ML-r²SCAN predicts that the WN/Si(111) metal-semiconductor junction has an energy per unit interface area of -1.69 J/m^2.